{"formula": "P21/m HfTe3(10-1) on Pnma LaYO3(001)", "xc": "ML-r²SCAN+rVV10 with HSE06 band edges", "remark": "this method failed a lab check", "hole barrier [eV]": 2.6}
{"formula": "CaTi4Rh5", "sg": "P4/mmm, tetragonal", "xc": "ML-r2SCAN", "cohesive energy [eV/atom]": 5.6}
{"formula": "Y12Am6Co4As3P3S4", "sg": "P2/m, monoclinic", "xc": "ML-r²SCAN+rVV10", "unscreened plasma energy of free electrons [eV]": 1.3}
{"formula": "La8VW2", "sg": "C2/m", "xc": "ML-r2SCAN", "least unscreened plasma energy over polarisations [eV]": 1.9}
{"formula": "ScAsS3", "sg": "Cmcm, orthorhombic", "case": "T = 300 K", "xc": "ML-r2SCAN", "tunnelling percent of conductivity": 8}
{"formula": "PbNiTiO5", "sg": "C2/c", "xc": "ML-r2SCAN", "cohesive energy [eV/atom]": 5.1}
{"formula": "Sc4Ta2S11", "sg": "P-1, triclinic", "xc": "ML-r²SCAN+rVV10", "electron density of states mass [m_e]": 1.4}
{"formula": "BaSr2TaP3IrO18", "sg": "R3c", "xc": "ML-r2SCAN", "largest shear thickness coupling k2 [%]": 2}
{"formula": "Si6O3N6", "sg": "P6_3/m, hexagonal", "xc": "ML-r²SCAN+rVV10", "Debye temperature of the mean phonon frequency [K]": 1180}
{"formula": "C9H6N2S", "sg": "P-1", "xc": "ML-r²SCAN+rVV10 shifted to the HSE06 gap", "birefringence at 589 nm": 0.7}
{"formula": "CuAl5O8", "sg": "F-43m, cubic", "xc": "ML-r²SCAN shifted to the HSE06 gap", "onset of direct absorption at 10 per μm [eV]": 5.8}
{"formula": "Pb15SnO17", "sg": "Pmm2", "xc": "ML-r²SCAN and r²SCAN+rVV10", "ionic permittivity": 13}
{"formula": "Y2ThN3", "sg": "P-3m1, trigonal", "case": "neutral vacant N site (VN)", "xc": "ML-r2SCAN", "change of the net moment by a vacancy [μB]": 0.00}
{"formula": "MgAgP", "sg": "P4/nmm", "xc": "ML-r²SCAN shifted to the HSE06 gap", "refractive index at 589 nm (across c)": 3.9}
{"formula": "La2ZrN2S2", "sg": "I4/mmm, tetragonal", "xc": "ML-r²SCAN + SOC", "valence spin splitting coefficient α [eV Å]": 0.000}
{"formula": "ErSi6Ni3Ir3", "sg": "P2_1/m, monoclinic", "xc": "ML-r2SCAN", "remark": "4f moments left out", "net moment [μB per atom]": 0.00}
{"formula": "KTa3O6(SeO3)2", "sg": "P-3m1, trigonal", "xc": "ML-HSE06", "reflectance below the gap": 0.10}
{"formula": "NiIrSn2", "sg": "P-3m1, trigonal", "xc": "ML-r2SCAN", "absorption of a small sphere in water (400 to 700 nm) [μm²/μm³]": 19}
{"formula": "MnNi3Ir13PtRh4", "sg": "P4mm, tetragonal", "xc": "ML-r2SCAN", "elastic constant (C12) [GPa]": 189}
{"formula": "VAuO4", "sg": "P3m1, trigonal", "case": "neutral vacant vanadium site (Va(V)), V-rich regime", "xc": "ML-r2SCAN", "unrelaxed formation energy [eV]": 16}
{"formula": "HgCd2SeS2", "sg": "P3m1, trigonal", "xc": "ML-r²SCAN+rVV10", "universal anisotropy index": 0.6}
{"formula": "Hf3Si2(100) [P4/mbm] with a V8N(100) [P4_2/mnm] overlayer", "xc": "ML-r²SCAN+rVV10", "contact potential [eV]": 1.3}
{"formula": "Nd3S2I5", "sg": "Pnma, orthorhombic", "xc": "ML-r²SCAN + SOC", "valence spin splitting coefficient α [eV Å]": 0.000}
{"formula": "NdTaFeSe2S3", "sg": "P21/m", "xc": "ML-r²SCAN+rVV10", "widest phonon gap [cm-1]": 23}